Machine-learning estimates, not calculations

ML-r²SCAN+rVV10 gives Pm-3m Ca3BiN(110) on F-43m LuNiSb(110) a work of separation per unit area of 1.09 J/m^2. ML-r²SCAN+rVV10 gives orthorhombic YGe3 (001) on top of trigonal Sm2O2S (0001) (remark: this method failed a lab check: work of separation) a work of separation per unit area of 1.2 J/m^2. ML-r²SCAN+rVV10 gives B1 LaBi (100) on top of TaN (11-20) (P-62m) a work of separation per unit area of 1.41 J/m^2. ML-r²SCAN+rVV10 predicts that ζ-Fe2N-type V2C (110) on top of cubic InP (110) (remark: this method failed a lab check: work of separation) has a work of separation per unit area of 3.7 J/m^2. ML-r²SCAN+rVV10 gives cubic CoAl (100) on top of cubic SrF2 (111) (remark: this method failed a lab check: work of separation) a work of separation per unit area of 0.91 J/m^2. ML-r²SCAN+rVV10 gives MgCu2-type YPt2 (110) on top of hexagonal Nb2GaC (0001) a work of separation per unit area of 4.35 J/m^2. ML-r²SCAN+rVV10 gives rhombohedral Ni3Se2 (10-11) on top of CsCl-type YAg (100) a work of separation per unit area of 3.04 J/m^2. ML-r²SCAN+rVV10 gives Cmcm YSi(111) on Pnma HfSi(001) a work of separation per unit area of 2.13 J/m^2.